# Predictions of a model fitted to DFT for real and hypothetical materials (not first-principles results)

| Compound | Functional | Remark | Material density [g cm⁻³] |
|---|---|---|---|
| amorphous B53Pt19In18Na10 oxide | ML-r2SCAN+rVV10 | a learned potential made the glass | 4.5 |
| amorphous As$_{71}$In$_8$Se$_{21}$ | ML-r2SCAN+rVV10 | a learned potential made the glass | 4.9 |
| amorphous 62.9TiO$_2$-13.8Nb$_2$O$_5$-11.9Lu$_2$O$_3$-11.3ZrO$_2$ (mol%) | ML-r2SCAN+rVV10 | a learned potential made the glass | 5.3 |
| amorphous Ni$_{73}$Al$_{27}$ | ML-r²SCAN | a learned potential made the glass | 7.4 |
| amorphous Zn62W19Sb19 oxide | ML-r2SCAN+rVV10 | a learned potential made the glass | 6.2 |
| amorphous Sb$_{27}$Se$_{49}$Te$_{24}$ | ML-r2SCAN+rVV10 | a learned potential made the glass | 5.3 |
| amorphous 69.3HfO$_2$-27.5Ta$_2$O$_5$-3.3Al$_2$O$_3$ (mol%) | ML-r2SCAN+rVV10 | a learned potential made the glass | 8.5 |
| amorphous 79Ta$_2$O$_5$-15B$_2$O$_3$-6Al$_2$O$_3$ (mol%) | ML-r2SCAN+rVV10 | a learned potential made the glass | 6.7 |
| amorphous Mo$_{65}$Cu$_{25}$Al$_{10}$ | ML-r²SCAN | a learned potential made the glass | 9.1 |
| amorphous Fe$_{50}$Co$_{25}$Ta$_{25}$ | ML-r²SCAN | a learned potential made the glass | 11.2 |
| amorphous 57B$_2$O$_3$-43Na$_2$O (mol%) | ML-r2SCAN+rVV10 | a learned potential made the glass | 2.3 |
| amorphous B$_{0.59}$Zr$_{0.34}$Si$_{0.07}$O$_{0.682}$N$_{0.682}$ | ML-r2SCAN+rVV10 | a learned potential made the glass | 3.6 |
| amorphous 58In$_2$O$_3$-31.9SnO$_2$-10.1Bi$_2$O$_3$ (mol%) | ML-r2SCAN+rVV10 | a learned potential made the glass | 7.0 |
| amorphous Al$_{0.41}$Ba$_{0.33}$Si$_{0.13}$Ga$_{0.13}$O$_{1.089}$N$_{0.207}$ | ML-r2SCAN+rVV10 | a learned potential made the glass | 4.2 |
| amorphous 44.9In$_2$O$_3$-47.8BaO-7.2ZnO (mol%) | ML-r2SCAN+rVV10 | a learned potential made the glass | 6.2 |
| amorphous 41.8B$_2$O$_3$-49.6SiO$_2$-8.5HfO$_2$ (mol%) | ML-r2SCAN+rVV10 | a learned potential made the glass | 2.4 |
| amorphous 47.2ZnO-40.4SnO$_2$-12.4Al$_2$O$_3$ (mol%) | ML-r2SCAN+rVV10 | a learned potential made the glass | 5.6 |
| amorphous Hf46Al33Zr13Si8 oxide | ML-r2SCAN+rVV10 | a learned potential made the glass | 6.7 |
| amorphous Ge$_{34}$In$_{21}$Se$_{45}$ | ML-r2SCAN+rVV10 | a learned potential made the glass | 5.3 |
| amorphous Ni48B45Nb7 | ML-r²SCAN | a learned potential made the glass | 7.4 |
| amorphous 63TiO$_2$-24.7In$_2$O$_3$-12.3Na$_2$O (mol%) | ML-r2SCAN+rVV10 | a learned potential made the glass | 4.9 |
| amorphous As78Al22 oxide | ML-r2SCAN+rVV10 | a learned potential made the glass | 3.8 |
| amorphous Sn59Zn22Ge14In5 oxide | ML-r2SCAN+rVV10 | a learned potential made the glass | 6.2 |
| amorphous 57SiO$_2$-43ZnO (mol%) | ML-r2SCAN+rVV10 | a learned potential made the glass | 3.3 |